Surrogate-model predictions for possibly hypothetical materials (not calculations)

With ML-r2SCAN, we obtain for monoclinic Na2Si3O7 in P21/c a modulus of elasticity in shear of 36.5 GPa. With ML-r2SCAN, we obtain for Ba2Lu3Hf7Zn10Co2 in P-6m2 a modulus of elasticity in shear of 35.4 GPa. With ML-r²SCAN+rVV10, we obtain for Ir3Ag3Sc in R3m a modulus of elasticity in shear of 67 GPa. With ML-r²SCAN+rVV10, we obtain for cubic In3Se4 in P-43m a modulus of elasticity in shear of 6.0 GPa.